- monoclinic Ba4Al5CuSb2Te9 in C2/c, monoclinic: ML-r2SCAN+rVV10 predicted E_g 1.41 eV